Surrogate-model predictions

1. diamond, complex of a Cl_i interstitial and a Cl_i interstitial: ML-HSE06 (remark: shallow levels aren't counted) thermodynamic +2/+1 level above the valence band 1.36 eV
2. zinc-blende InP (F-43m), extra In atom between lattice sites and substitutional Al on the In site on neighbouring sites: surrogate HSE06 binding energy (positive if they attract) (Al_In(0) + In_i(+3) → Al_In–In_i(+3)) 0.26 eV
3. Hf0.5Zr0.5O2 in hafnia's polar orthorhombic form, with Hf and Zr in alternate (001) planes, interstitial Ar atom in the 0 charge state: ML-r2SCAN migration barrier 1.5 eV
4. zircon, ZrSiO4, one P atom in place of a host Si atom immediately neighbouring the Ga_Zr substitutional defect: estimated HSE06 complex binding energy for total charge -2 0.35 eV